Approximate values: calculated results with some random noise added.

This section concerns Al migration by the vacancy mechanism in TiO2 (P42/mnm, rutile, on Ti's site, paired with a vacancy of Ti, charge -5) (remark: The guest and the vacancy have formal charges of one sign, so they may repel, and be kept together only by the definition), whose max. E_TS over solute jumps in approximate HSE06 is 1.00 eV.
As for the S–vacancy pair moving on the O sublattice in rock-salt MgO (doubly positive), the max. E_TS over solute jumps with approximate HSE06 comes out at about 1.85 eV.
At the approximate r2SCAN level, the max. E_TS over solute jumps for the Cl–vacancy pair moving on the O sublattice in rutile GeO2 (triply positive) (remark: The guest and the vacancy have formal charges of one sign, so they may repel, and be kept together only by the definition) is 0.39 eV.
Entry for the Pt–vacancy pair moving on the Ni sublattice in fluorite-type NiSi2 (remark: In r2SCAN the search met a form with two or more host atoms on other elements' sites, 3.0 eV under the path's top; The r2SCAN search in 96 sites also met a path whose top is at only about 2.9 eV): approximate r2SCAN max. E_TS over solute jumps = 4.1 eV.
Approximate r2SCAN puts the max. E_TS over solute jumps for Ti migration by the vacancy mechanism in Ru (P63/mmc, hcp, on Ru's site, paired with a vacancy of Ru) at about 0.63 eV.
The approximate r2SCAN value of the max. E_TS over solute jumps for the S–vacancy pair moving on the N sublattice in rock-salt ZrN is 4.26 eV.
Evaluating the max. E_TS over solute jumps for the Hf–vacancy pair moving on the Ti sublattice in rutile TiO2 (net charge -4) with approximate r2SCAN gives 2.27 eV.
Note that the approximate HSE06 max. E_TS over solute jumps for the S–vacancy pair moving on the N sublattice in wurtzite GaN (doubly positive) (remark: The guest and the vacancy have formal charges of one sign, so they may repel, and be kept together only by the definition) is 4.40 eV.
Estimated max. E_TS over solute jumps for the Fe–vacancy pair moving on the Al sublattice in wurtzite AlN (triply negative, unpaired electrons: 5) (approximate HSE06): 1.2 eV.
Modelling N migration by the vacancy mechanism in SiC (F-43m, 3C, on C's site, paired with a vacancy of C, charge +1) with approximate r2SCAN, one finds that the max. E_TS over solute jumps is 3.0 eV.
Entry for the Li–vacancy pair moving on the Be sublattice in wurtzite BeO (triply negative) (remark: The guest and the vacancy have formal charges of one sign, so they may repel, and be kept together only by the definition): approximate HSE06 max. E_TS over solute jumps = about 0.87 eV.
As for the C–vacancy pair moving on the Ge sublattice in diamond-cubic Ge (net charge 0) (remark: The final single points moved r2SCAN's barrier by -0.16 eV, so it depends on the k-points, or on which electronic state a run finds; At the lowest form or the saddle a carrier is only weakly bound, and spreads over much of the supercell), the max. E_TS over solute jumps with approximate r2SCAN comes out at 1.5 eV.
Q: What is the approximate r2SCAN max. E_TS over solute jumps for Ti migration by the vacancy mechanism in AlAs (F-43m, zinc-blende, on Al's site, paired with a vacancy of Al, charge -2)? A: 0.83 eV.
